ML estimates

ML-DFT-r2SCAN run on RuZn5 in P-62m, no. 189 finished: B0 = 133 GPa